Machine-learning estimates, not calculations

Task: estimate the ML-estimated HSE06 hybrid DFT result for the manganese–hafnium complex (Mn_Zr–Hf_Zr) in HfZrO4 (Pc) (alloy in an ordered configuration).
Answer: binding energy of the complex (E_F at midgap, isolated defects minus complex) 0.15 eV